Machine-learning estimates, not calculations

Formula & Functional & Remark & Work of interfacial separation [J/m2] \\
\hline
antifluorite Li2O(111) on an orthorhombic SiS2(100) substrate & surrogate r²SCAN+rVV10 & - & 0.19 \\
cubic V3Sb(110) on an α-W(110) substrate & surrogate r²SCAN+rVV10 & - & 6.04 \\
P212121 BaSiO3(001) on I41/amd TiO2(101) & surrogate r²SCAN+rVV10 & - & 0.77 \\
cubic Laves phase ZrW2(111) on a cubic Pd3Sn(111) substrate & surrogate r²SCAN+rVV10 & - & 4.27 \\
cubic NbN(100) on a hexagonal VB2(10-12) substrate & surrogate r²SCAN+rVV10 & - & 4.41 \\
cubic V3Si(100) on an orthorhombic PdSi(101) substrate & surrogate r²SCAN+rVV10 & - & 3.5 \\
tetragonal ZrO2(100) on a tetragonal HfO2(001) substrate & surrogate r²SCAN+rVV10 & - & 2.13 \\
fcc Co(111) on a cuprite Cu2O(110) substrate & surrogate r²SCAN+rVV10 & this method failed a lab check: work of separation & 2.26 \\
Pmmn TaNi3(001) on Pmn21 Ag3AsS4(010) & surrogate r²SCAN+rVV10 & this method failed a lab check: work of separation & 2.24 \\
hexagonal NbN(10-10) on a monoclinic CoGe(001) substrate & surrogate r²SCAN+rVV10 & - & 2.16 \\
rutile IrO2(100) on a chalcopyrite AgGaTe2(101) substrate & surrogate r²SCAN+rVV10 & this method failed a lab check: work of separation & 1.48 \\
Immm Nb3B4(001) on R-3m RbPrSe2(0001) & surrogate r²SCAN+rVV10 & this method failed a lab check: work of separation & 0.41 \\
hexagonal Re(0001) on an α2-Ti3Al(0001) substrate & surrogate r²SCAN+rVV10 & - & 5.19 \\
CaCu5-type YCo5(10-10) on an orthorhombic ZnSiN2(100) substrate & surrogate r²SCAN+rVV10 & this method failed a lab check: work of separation & 2.55 \\
R32 Ni3S2(01-12) on Fm-3m Ag(100) & surrogate r²SCAN+rVV10 & - & 1.91 \\
Fm-3m PaN(111) on Pnma PtSi(100) & surrogate r²SCAN+rVV10 & - & 4.37 \\
fluorite-type DyH2(110) on a tetragonal CuMnAs(001) substrate & surrogate r²SCAN+rVV10 & - & 2.15 \\
sulvanite-type Cu3VSe4(100) on a cubic AgCl(100) substrate & surrogate r²SCAN+rVV10 & - & 0.85 \\
Im-3m Mo(111) on F-43m GaSb(111)A & surrogate r²SCAN+rVV10 & this method failed a lab check: work of separation & 3.15 \\
cubic RhSi(111) on a fluorite-type DyH2(111) substrate & surrogate r²SCAN+rVV10 & - & 2.98 \\
pyrite-type PdSb2(110) on a cubic GaP(110) substrate & surrogate r²SCAN+rVV10 & this method failed a lab check: work of separation & 1.24 \\
Pm-3m Sr3SnO(100) on R-3m Sb2Te2Se(0001) & surrogate r²SCAN+rVV10 & this method failed a lab check: work of separation & 1.11 \\
AlB2-type YSi2(10-10) on an orthorhombic CaZrO3(001) substrate & surrogate r²SCAN+rVV10 & this method failed a lab check: work of separation & 1.07 \\
R32 Ni3S2(10-11) on I4/mcm CuAl2(101) & surrogate r²SCAN+rVV10 & - & 1.86 \\
Cmc21 BaMgF4(010) on Fd-3m Ge(100) & surrogate r²SCAN+rVV10 & - & 0.35 \\
Fd-3m LaPt2(100) on Pm-3m Ni3Ge(100) & surrogate r²SCAN+rVV10 & - & 3.64 \\
Pnma BiF3(101) on Pnma MoO3(100) & surrogate r²SCAN+rVV10 & - & 0.18 \\
fcc Co(100) on a stannite Cu2CdGeTe4(001) substrate & surrogate r²SCAN+rVV10 & this method failed a lab check: work of separation & 2.15 \\
Im-3m Mo(110) on R3c Ag3AsS3(11-20) & surrogate r²SCAN+rVV10 & this method failed a lab check: work of separation & 2.54 \\
hexagonal Hf(0001) on a β-K2SO4(100) substrate & surrogate r²SCAN+rVV10 & this method failed a lab check: work of separation & 0.6 \\
P63/mcm Zr5Si3(10-10) on Pnma SrRuO3(100) & surrogate r²SCAN+rVV10 & - & 3.95 \\
P63/mmc Co(0001) on I4/mmm SrGa4(103) & surrogate r²SCAN+rVV10 & - & 2.75 \\